Approximate values from a learned model for real and hypothetical materials.

Q: What does ML-r2SCAN give for GdPtTl (#189)?
A: The elastic stiffness constant C44 is 46 GPa.

Q: What does ML-r²SCAN+rVV10 give for Zr4AsV2 (Cmcm)?
A: The mean sound velocity vm is 2.9 km/s.

Task: estimate the ML-r2SCAN result for Sc₂Co₃ (#63).
Answer: site magnetic moment (max.) 1.7 Bohr magnetons

Q: What does ML-HSE06 give for SrCeBeCN₄ (#166)?
A: The crystallographic density Dx is 4.5 g cm⁻³.

Q: What does ML-r2SCAN give for tritin tetroxide (#135)?
A: The polaron effective mass m*p (electron) is 0.4 m0.

Task: estimate the ML-r²SCAN+rVV10 result for NiLa₂C₃ (#14).
Answer: crystallographic density Dx 6.4 g cm⁻³

Task: estimate the ML-r2SCAN result for Mn₁₆Si₆Sn₃Pt₂ (#65).
Answer: bulk resistivity times mean free path along the axis where the product is largest 44 ×10⁻¹⁶ Ω m²

Task: estimate the ML-r2SCAN result for HoPd₆Sn₄ (#187).
Answer: imaginary part of the interband dielectric function at 3 eV 11

Task: estimate the ML-r2SCAN result for Mn₂Pd₂H (#64).
Answer: Weiss temperature -597 K

Q: What does ML-r²SCAN+rVV10 give for hexagonal NbB₂(0001) on top of cubic TiN(100)?
A: The ΔΦ (NbB₂ relative to TiN) is 2.1 eV.

Task: estimate the ML-r2SCAN result for Ta4NbMoPt2 (P-1).
Answer: imaginary part of the interband dielectric function at 5 eV 14

Q: What does ML-r2SCAN give for SrCu8Ni4Sn3S16 (R3)?
A: The Debye temperature from the mean lattice vibrational frequency is 377 K.

Q: What does ML-r²SCAN+U and HSE06 give for Sr₂Mo₃O₈ (#12)?
A: The optical birefringence is 0.48.

Q: What does ML-r2SCAN give for Cu₂Al₃ (#64)?
A: The imaginary part of the interband dielectric function at 1 eV is 37.

Q: What does ML-r²SCAN+rVV10 give for LiBiTeSe (#160)?
A: The total magnetic moment per atom is 0.00 Bohr magnetons per atom.

Q: What does ML-r²SCAN+U, of the electrons alone, at long wavelengths give for molybdenum trioxide (#109)?
A: The refraction index is 2.2.

Task: estimate the ML-r²SCAN and HSE06 result for AgCuAsO₄ (#14).
Answer: maximum IR mode intensity 612 km/mol

Task: estimate the ML-PBEsol result for Gd₃CuO₆ (#2).
Answer: E(lowest non-FM order) − E(FM) -6 meV per magnetic atom

Task: estimate the ML-r2SCAN result for Sr₇Ru₁₆VO₄₈ (#157).
Answer: atomization energy per atom 5.2 eV per atom

Q: What does ML-r²SCAN shifted to the HSE06 gap give for HoSeS (Pnma)?
A: The photon energy hν at the 1 per micron onset of direct absorption is 2.0 eV.

Q: What does ML-r2SCAN give for Cu₂AsVO₇ (#8)?
A: The splitting between the top valence band and the next same-spin band is 0.05 eV.

Task: estimate the ML-r²SCAN+rVV10 result for Y₅Bi₄Se (#87).
Answer: elastic stiffness constant C13 24 GPa

Task: estimate the ML-r²SCAN+rVV10 result for TaNO (Pm).
Answer: predicted energy gap including spin-orbit interaction 2.1 eV

Task: estimate the ML-r²SCAN+U and HSE06 result for RaCo2(PO4)2 (R-3m).
Answer: electronic zero-frequency reflectivity R(0) 0.07

Task: estimate the ML-r2SCAN result for MgCrPd₆ (#123).
Answer: volume dependence of the magnetic moment, ∂ln m/∂ln V 0.6

Q: What does ML-r²SCAN+rVV10 give for Ca₆Al₂ZnGa₂Pd (#62)?
A: The electronic density of states N(EF) with SO coupling is 0.41 per eV per atom.

Task: estimate the ML-r²SCAN+rVV10 result for a neutral Te vacancy in CdPTe₃ (#12) (Te-rich limit).
Answer: unrelaxed formation energy E_f 1.2 eV

Task: estimate the ML-r²SCAN+rVV10 result for Cu₂CoHfS₄ (#2).
Answer: site magnetic moment (max.) 2.1 Bohr magnetons

Q: What does ML-r²SCAN+U give for Sr₄CoTaO₈ (#11)?
A: The first-order pressure coefficient of the electronic gap is 0 meV/GPa.

Q: What does ML-r2SCAN give for V2MoSi2 (Pmn21)?
A: The charge-current spin polarization Pj is -5 %.

Task: estimate the ML-r²SCAN+U result for MnTi₂SnO₆ (#146).
Answer: splitting between the top valence band and the next same-spin band 0.29 eV

Task: estimate the ML-HSE06 result for C₈H₉F₈N₄NiB (#129).
Answer: predicted energy gap including spin-orbit interaction 4.3 eV